Estimated by a model fitted to DFT

tetragonal BaNb<sub>4</sub>O<sub>6</sub>(001) grown on B2 SmRh(111)
functional: ML-r2SCAN+rVV10
work of separation: 2.47 J/m²

L12 ScRh<sub>3</sub>(110) grown on hexagonal Ti<sub>2</sub>InN(0001)
functional: ML-r2SCAN+rVV10
work of separation: 5.48 J/m²

hexagonal WC(11-20) grown on cubic CdSe(111)A
functional: ML-r2SCAN+rVV10
remark: this method failed a lab check: work of separation
work of separation: 1.43 J/m²

hexagonal Pm(0001) grown on rhombohedral MoS<sub>2</sub>(0001)
functional: ML-r2SCAN+rVV10
remark: this method failed a lab check: work of separation
work of separation: 1.66 J/m²

hexagonal Nb<sub>3</sub>S<sub>4</sub>(10-10) grown on hexagonal close-packed Os(0001)
functional: ML-r2SCAN+rVV10
work of separation: 2.47 J/m²

hexagonal Tb(10-10) grown on cubic Ca(110)
functional: ML-r2SCAN+rVV10
work of separation: 1.29 J/m²

tetragonal Co<sub>2</sub>B(101) grown on orthorhombic Sc<sub>2</sub>Te<sub>3</sub>(001)
functional: ML-r2SCAN+rVV10
remark: this method failed a lab check: work of separation
work of separation: 1.41 J/m²

hexagonal Tc(10-10) grown on cubic CdSe(110)
functional: ML-r2SCAN+rVV10
remark: this method failed a lab check: work of separation
work of separation: 1.88 J/m²

cubic TiIr<sub>3</sub>(100) grown on orthorhombic Sb<sub>2</sub>S<sub>3</sub>(100)
functional: ML-r2SCAN+rVV10
remark: this method failed a lab check: work of separation
work of separation: 2.64 J/m²

tetragonal Cu<sub>2</sub>HgGeS<sub>4</sub>(110) grown on monoclinic Gd<sub>3</sub>BiO<sub>3</sub>(20-1)
functional: ML-r2SCAN+rVV10
work of separation: 1.69 J/m²

tetragonal SrGa<sub>4</sub>(101) grown on tetragonal PdHg(110)
functional: ML-r2SCAN+rVV10
work of separation: 2.11 J/m²

Fm-3m VN(100) on P63/mmc SrIn2P2(0001)
functional: ML-r2SCAN+rVV10
remark: this method failed a lab check: work of separation
work of separation: 1.38 J/m²

CuZn(110)/Al-terminated Ti<sub>3</sub>AlC<sub>2</sub>(0001)
functional: ML-r2SCAN+rVV10
remark: this method has passed no lab check, and failed one on pairs that react
work of separation: 2.63 J/m²

cubic SrPd<sub>2</sub>(111) grown on cubic ZrC(100)
functional: ML-r2SCAN+rVV10
work of separation: 1.89 J/m²

tetragonal Ta<sub>2</sub>B(001) grown on hexagonal Co(0001)
functional: ML-r2SCAN+rVV10
work of separation: 5.12 J/m²

cubic Lu<sub>2</sub>Ti<sub>2</sub>O<sub>7</sub>(110) grown on cubic Cs<sub>2</sub>SnCl<sub>6</sub>(110)
functional: ML-r2SCAN+rVV10
work of separation: 0.47 J/m²